Machine-learning estimates, not calculations

compound; space group; system; theory; remark; result
4H-SiC; -; I(Si)–Ti(Si) complex; ML-predicted hybrid DFT (HSE06); shallow levels aren't counted; (2−/−) charge transition level above the VBM 3.08 eV
polar orthorhombic HfO2; #29; La(Hf)–Si(O) complex; ML-hybrid DFT (HSE06); shallow levels aren't counted; (3−/2−) charge transition level above the VBM 3.75 eV
wurtzite ZnO; P63mc; Al on Zn's site next to interstitial C; surrogate hybrid DFT (HSE06); shallow levels aren't counted; (2+/3+) charge transition level above the VBM 0.52 eV